Task: estimate the ML-r2SCAN+rVV10 result for amorphous Zn$_{31.3}$Ge$_9$W$_{2.6}$O$_{57.1}$ (remark: a learned potential made the glass).
Answer: formation energy per atom -1.70 eV atom⁻¹

Task: estimate the ML-r2SCAN+rVV10 result for amorphous B52Si31Ge17 oxide (remark: a learned potential made the glass).
Answer: formation energy per atom -2.52 eV atom⁻¹

Task: estimate the ML-DFT (r2SCAN) result for molybdenum-copper-boron glass (86 at.% Mo, 8 at.% Cu and 6 at.% B) (remark: a learned potential made the glass).
Answer: formation energy per atom 0.29 eV atom⁻¹

Q: What does ML-r2SCAN+rVV10 give for amorphous As24W11S55Te10 (remark: a learned potential made the glass)?
A: The formation energy per atom is -0.16 eV atom⁻¹.

Task: estimate the ML-r2SCAN+rVV10 result for amorphous yttrium-selenium (33 at.% Y and 67 at.% Se) (remark: a learned potential made the glass).
Answer: formation energy per atom -1.60 eV atom⁻¹

Q: What does ML-r2SCAN+rVV10 give for amorphous germanium-tellurium-sulfur (32 at.% Ge, 32 at.% Te and 36 at.% S) (remark: a learned potential made the glass)?
A: The formation energy per atom is -0.12 eV atom⁻¹.

Task: estimate the ML-r2SCAN+rVV10 result for amorphous Hf85La15 oxynitride with 30% N (remark: a learned potential made the glass).
Answer: formation energy per atom -3.11 eV atom⁻¹

Q: What does ML-r2SCAN+rVV10 give for amorphous La$_{17.3}$Mg$_{11.1}$Zr$_{9.4}$Hf$_{3.3}$O$_{51.8}$N$_{7.1}$ (remark: a learned potential made the glass)?
A: The formation energy per atom is -3.25 eV atom⁻¹.

Task: estimate the ML-r2SCAN+rVV10 result for amorphous Sn84Mg14Ga2 oxide (remark: a learned potential made the glass).
Answer: formation energy per atom -1.87 eV atom⁻¹

Q: What does ML-r2SCAN+rVV10 give for amorphous antimony-selenium-sulfur (45 at.% Sb, 26 at.% Se and 29 at.% S) (remark: a learned potential made the glass)?
A: The formation energy per atom is -0.17 eV atom⁻¹.

Task: estimate the ML-r2SCAN+rVV10 result for amorphous tantalum-carbon-hydrogen (5 at.% Ta, 34 at.% C and 61 at.% H, 1.831 g/cc) (remark: a learned potential made the glass).
Answer: formation energy per atom -0.11 eV atom⁻¹

Task: estimate the ML-r2SCAN+rVV10 result for amorphous Ge48In46Al6 oxide (remark: a learned potential made the glass).
Answer: formation energy per atom -1.84 eV atom⁻¹